ML-r2SCAN+rVV10 predicts that monoclinic LiB2P2H11 (space group P21/c) has a vibrational free energy (100 K) of 189.7 meV/atom.